Properties predicted by machine learning for possibly hypothetical materials

Within ML-r2SCAN+rVV10 with HSE06 band edges, a cubic CsPbF$_{3}$ (100)/cubic InP (110) junction, lattice match 2 is found to have a barrier height for holes going from the film to the substrate of -0.46 eV.

Within ML-r²SCAN, LaSnBi (space group F$\bar{4}$3m, No. 216) is found to have a compression modulus of 48.3 GPa.